Pd21HgNi6Cu4 (space group I4/mmm); ML-r²SCAN; mean imaginary part of the interband dielectric function from 800 to 2500 nm 51.6
Ru4Y2Ge3P (space group P4mm); ML-r²SCAN; mean imaginary part of the interband dielectric function from 800 to 2500 nm 19.4
Au8Li (space group I4/mmm); ML-r²SCAN; mean imaginary part of the interband dielectric function from 800 to 2500 nm 24.4
Ca2GaIn4Ni3 (space group P-4m2); ML-r²SCAN; mean imaginary part of the interband dielectric function from 800 to 2500 nm 32.7
Ni2Ge3Bi3Ir (space group R-3m); ML-r²SCAN; mean imaginary part of the interband dielectric function from 800 to 2500 nm 44.8
WMo2C (space group R3m); ML-r²SCAN; mean imaginary part of the interband dielectric function from 800 to 2500 nm 34.4
CoPd5 (space group Cmmm); ML-r²SCAN; mean imaginary part of the interband dielectric function from 800 to 2500 nm 52.3
Li4La3Te2Pd5Pt2 (space group P4/mmm); ML-r²SCAN; mean imaginary part of the interband dielectric function from 800 to 2500 nm 19.6
Zr2GaAsPd15Pt4 (space group P4mm); ML-r²SCAN; mean imaginary part of the interband dielectric function from 800 to 2500 nm 49.1
Ca2Pd6P3 (space group P-62m); ML-r²SCAN; mean imaginary part of the interband dielectric function from 800 to 2500 nm 31.5
Cu16Cr4Nb8Ge7C3 (space group P4/nmm); ML-r²SCAN; mean imaginary part of the interband dielectric function from 800 to 2500 nm 41.4
Mg2OsLa4 (space group R-3m); ML-r²SCAN; mean imaginary part of the interband dielectric function from 800 to 2500 nm 40.5
LaY2Al3Ge6Pd3 (space group I-4m2); ML-r²SCAN; mean imaginary part of the interband dielectric function from 800 to 2500 nm 28.2
SnCu2SeS2 (space group Imm2); ML-r2SCAN+rVV10; mean imaginary part of the interband dielectric function from 800 to 2500 nm 6.0
Ta2NbS6 (space group C2/m); ML-r2SCAN+rVV10; mean imaginary part of the interband dielectric function from 800 to 2500 nm 9.6
W2Pd3Co2Ga (space group C2/m); ML-r²SCAN; mean imaginary part of the interband dielectric function from 800 to 2500 nm 49.4
BaAu2VMg (space group P4/nmm); ML-r²SCAN; mean imaginary part of the interband dielectric function from 800 to 2500 nm 33.9
IrNiTe4 (space group P2/m); ML-r2SCAN+rVV10; mean imaginary part of the interband dielectric function from 800 to 2500 nm 34.0
Fe7Mg2Sr3 (space group R-3m); ML-r²SCAN; mean imaginary part of the interband dielectric function from 800 to 2500 nm 36.1
MgNi2Ga (space group P4/mmm); ML-r²SCAN; mean imaginary part of the interband dielectric function from 800 to 2500 nm 14.1
Ge3C (space group Imm2); ML-r²SCAN; mean imaginary part of the interband dielectric function from 800 to 2500 nm 6.1
RhNi2As2 (space group P4/mbm); ML-r²SCAN; mean imaginary part of the interband dielectric function from 800 to 2500 nm 35.2
In2Co6C (space group Fm-3m); ML-r²SCAN; mean imaginary part of the interband dielectric function from 800 to 2500 nm 39.5
IrBa2N (space group P4/mmm); ML-r2SCAN+rVV10; mean imaginary part of the interband dielectric function from 800 to 2500 nm 10.4